Approximate values from a learned model for materials that may not exist

[ML-r²SCAN+rVV10 with HSE06 band edges] BiIrS (No. 198), Ir-site vanadium (remark: further charges may be stable): trap level E_t − E_v (1+/0) = 0.30 eV
[an ML model of the study of adsorption in HSE06+D4 (starting from r²SCAN's structures)] Sc2RuGe (Fm-3m), (110) surface: energy of adsorption of OH from the D4-corrected HSE06 hybrid functional = -2.28 eV
[ML-DFT (r2SCAN)] Sc₄ZrN₅ (No. 166): electron-phonon resistivity at 300 K = 19.0 μΩ·cm
[ML-r²SCAN+rVV10] amorphous BaO-TiO₂-SiO₂ (19 mol% TiO₂ and 16 mol% SiO₂, balance BaO) (remark: a learned potential made the glass): density (d) = 4.89 g/cc
[ML-DFT (r2SCAN)] Fe2OsAlC (P4/mmm): Drude plasma energy ħΩ_p = 2.85 eV
[ML-r²SCAN+rVV10 with HSE06 band edges] Cu(001)–sinoite-structured Si₂N₂O(110) interface: E_c − E_F at the interface = 4.16 eV
[ML-DFT (r2SCAN)] amorphous Si₀.₄₄Al₀.₃₆Y₀.₂OxNy (N/(N+O) = 0.07) (remark: a learned potential made the glass): predicted energy gap including band tails = 4.02 eV
[ML-r²SCAN with HSE06's shift] amorphous B₃₃Se₁₈Si₄₉ (remark: a learned potential made the glass; this method failed a lab check): predicted Tauc band gap = 1.53 eV
[ML-r²SCAN+rVV10] amorphous Si45N33Mg22 oxide (remark: a learned potential made the glass): formation energy E_f = -2.48 eV/atom
[ML-r²SCAN+rVV10 with HSE06 band edges] Sn(100)–Si-terminated X1 oxyorthosilicate-structured La₂SiO₅(010) interface: E_c − E_F at the interface = 2.24 eV
[ML-DFT (r2SCAN)] Hg3MgS4 (I-42m), (001) surface, from the bulk band edges: valence band maximum below the vacuum level = 5.89 eV
[ML-DFT (r2SCAN)] In₃Bi₉Se₂O₁₆ (No. 148): bulk modulus = 45.7 GPa